Surrogate-model predictions

When P6/mmm BaAg5(0001) on a P4/mmm SrNb4O6(001) substrate is calculated with ML-estimated r2SCAN+rVV10, the ideal work of separation (W_sep) is 1.3 J/m^2.
We ran ML-estimated r2SCAN+rVV10 on Im-3m Cs(100) on a Fm-3m GdSb(100) substrate and found that its ideal work of separation (W_sep) is 0.8 J/m^2.
We ran ML-estimated r2SCAN+rVV10 on Pm-3m TmAu(111) on a P4/nmm HfSiS(001) substrate and found that its ideal work of separation (W_sep) is 1.4 J/m^2.
When P-6m2 WC(10-11) on a Fm-3m BaF2(111) substrate is calculated with ML-estimated r2SCAN+rVV10 (remark: this method failed a lab check: work of separation), the ideal work of separation (W_sep) is 1.1 J/m^2.
When Fm-3m CaF2(110) on a F-43m ErAuSn(110) substrate is calculated with ML-estimated r2SCAN+rVV10, the ideal work of separation (W_sep) is 1 J/m^2.
When P4/mmm Ba2Nb5O9(001) on an I4/m Ta4N5(001) substrate is calculated with ML-estimated r2SCAN+rVV10, the ideal work of separation (W_sep) is 3.6 J/m^2.
When the Ta(110)–La-ended La2SiO5(010) interface is calculated with ML-estimated r2SCAN+rVV10 (remark: this method failed a lab check: a work of adhesion's change between two substrates), the separation work is 1.8 J/m^2.
When I4/mmm WSi2(001) on a P4_2/mnm IrO2(101) substrate is calculated with ML-estimated r2SCAN+rVV10, the ideal work of separation (W_sep) is 3.9 J/m^2.
We ran ML-estimated r2SCAN+rVV10 on Fm-3m Al(100) on I4/mmm BaO2(001) (remark: this method failed a lab check: work of separation) and found that its ideal work of separation (W_sep) is 2.5 J/m^2.
When Fm-3m Ir(111) on R-3m RbLaS2(0001) is calculated with ML-estimated r2SCAN+rVV10 (remark: this method failed a lab check: work of separation), the ideal work of separation (W_sep) is 0.4 J/m^2.
When Immm Na2PtO2(001) on a F-43m YNiBi(100) substrate is calculated with ML-estimated r2SCAN+rVV10, the ideal work of separation (W_sep) is 1.2 J/m^2.
When P6_3/mmc Ru(10-11) on an I4/mmm MoSi2(101) substrate is calculated with ML-estimated r2SCAN+rVV10, the ideal work of separation (W_sep) is 5.1 J/m^2.
We ran ML-estimated r2SCAN+rVV10 on Pm-3m ThTe(111) on a Pm-3m Pd3Sn(111) substrate and found that its ideal work of separation (W_sep) is 2.9 J/m^2.
When P6_422 TaSi2(0001) on a P-3m1 SrMg2N2(0001) substrate is calculated with ML-estimated r2SCAN+rVV10 (remark: this method failed a lab check: work of separation), the ideal work of separation (W_sep) is 1.7 J/m^2.
When Pm-3m NbIr3(110) on a P6_3/mmc AuSn(10-11) substrate is calculated with ML-estimated r2SCAN+rVV10, the ideal work of separation (W_sep) is 3.5 J/m^2.
When R-3m NaTlO2(10-14) on a R-3m AgScO2(01-12) substrate is calculated with ML-estimated r2SCAN+rVV10, the ideal work of separation (W_sep) is 1.3 J/m^2.